the a-SiO2/a-HfO2 interface with Li–Th oxide interlayer (cation ratio 75:25) was studied in ML-r2SCAN meta-GGA (remark: a learned potential made the glass; this method failed a lab check; the HfO2 is largely crystalline), where its ΔVt equals -0.838 V. Within ML-r2SCAN meta-GGA, the a-SiO2/a-HfO2 interface with Pr–Ce oxide interlayer (cation ratio 50:50) (remark: a learned potential made the glass; this method failed a lab check; the HfO2 is largely crystalline) is found to have a ΔVt of -0.526 V. the a-SiO2/a-HfO2 interface with Li–Mg oxide interlayer (cation ratio 75:25) was studied in ML-r2SCAN meta-GGA (remark: a learned potential made the glass; this method failed a lab check; the HfO2 is largely crystalline), where its ΔVt equals -0.750 V. Within ML-r2SCAN meta-GGA, the a-SiO2/a-HfO2 interface with Dy–Nd oxide interlayer (cation ratio 75:25) (remark: a learned potential made the glass; this method failed a lab check; the HfO2 is largely crystalline) is found to have a ΔVt of -0.440 V. the a-SiO2/a-HfO2 interface with Ta–V oxide interlayer (cation ratio 75:25) was studied in ML-r2SCAN meta-GGA (remark: a learned potential made the glass; this method failed a lab check; the HfO2 is largely crystalline), where its ΔVt equals -0.285 V. Within ML-r2SCAN meta-GGA, the a-SiO2/a-HfO2 interface with W–Ti oxide interlayer (cation ratio 75:25) (remark: a learned potential made the glass; this method failed a lab check; the HfO2 is largely crystalline) is found to have a ΔVt of -0.191 V. Within ML-r2SCAN meta-GGA, amorphous SiO2/HfO2 with an oxide layer of Tl, at 10.9×10¹⁴ cations/cm² (remark: a learned potential made the glass; this method failed a lab check; the HfO2 is largely crystalline) is found to have a ΔVt of -1.157 V. Within ML-r2SCAN meta-GGA, the a-SiO2/a-HfO2 interface with U–Pm oxide interlayer (cation ratio 50:50) (remark: a learned potential made the glass; this method failed a lab check; the HfO2 is largely crystalline) is found to have a ΔVt of -0.272 V. the a-SiO2/a-HfO2 interface with In–Ta oxide interlayer (cation ratio 50:50) was studied in ML-r2SCAN meta-GGA (remark: a learned potential made the glass; this method failed a lab check; the HfO2 is largely crystalline), where its ΔVt equals -0.124 V. the a-SiO2/a-HfO2 interface with Rb–Ce oxide interlayer (cation ratio 75:25) was studied in ML-r2SCAN meta-GGA (remark: a learned potential made the glass; this method failed a lab check; the HfO2 is largely crystalline), where its ΔVt equals -1.559 V. a-SiO2/a-HfO2 (oxide layer: 50% Yb + 50% Zr, 3.6×10¹⁴ cations/cm²) was studied in ML-r2SCAN meta-GGA (remark: a learned potential made the glass; this method failed a lab check; the HfO2 is largely crystalline), where its ΔVt equals -0.148 V. Within ML-r2SCAN meta-GGA, amorphous SiO2/HfO2 with a dipole layer of In oxide (remark: a learned potential made the glass; this method failed a lab check; the HfO2 is largely crystalline) is found to have a ΔVt of -0.168 V.